formula & method & n-SBH [eV] \\
\hline
Sr-terminated SrHfO$_3$(101) (orthorhombic perovskite structure) with a Ba(110) overlayer & ML-r2SCAN+rVV10 with HSE06 band edges & 1.21 \\
Zr-terminated SrZrO$_3$(010) (orthorhombic perovskite structure) with a CoAl(110) overlayer & ML-r2SCAN+rVV10 with HSE06 band edges & 1.98 \\
CaWO$_4$(001) (scheelite structure) with a TiAl(101) overlayer & ML-r2SCAN+rVV10 with HSE06 band edges & 0.98 \\
CuZn(110) on SrHfO3(001) (orthorhombic perovskite structure) & ML-r2SCAN+rVV10 with HSE06 band edges & 2.17 \\
Si$_2$N$_2$O(010) (sinoite structure) with a Pt(111) overlayer & ML-r2SCAN+rVV10 with HSE06 band edges & 4.69 \\
Sn-terminated CaSnO$_3$(010) (orthorhombic perovskite structure) with an Ir(111) overlayer & ML-r2SCAN+rVV10 with HSE06 band edges & 1.80 \\
MgGa$_2$O$_4$(001) (spinel structure) with an Ir(001) overlayer & ML-r2SCAN+rVV10 with HSE06 band edges & 1.98 \\
AlF$_3$(11−20) (rhombohedral trifluoride structure) with an Ir(001) overlayer & ML-r2SCAN+rVV10 with HSE06 band edges & 2.74 \\
Y$_2$SiO$_5$(−111) (X2 oxyorthosilicate structure) with an In(101) overlayer & ML-r2SCAN+rVV10 with HSE06 band edges & 2.60 \\
Y$_2$O$_3$(110) (bixbyite structure) with a Sn(100) overlayer & ML-r2SCAN+rVV10 with HSE06 band edges & 2.09 \\
PbF$_2$(111) (fluorite structure) with a Zr(0001) overlayer & ML-r2SCAN+rVV10 with HSE06 band edges & 2.02 \\
Al-terminated LiAlO$_2$(101) (γ-LiAlO2 structure) with a Pb(001) overlayer & ML-r2SCAN+rVV10 with HSE06 band edges & 2.97 \\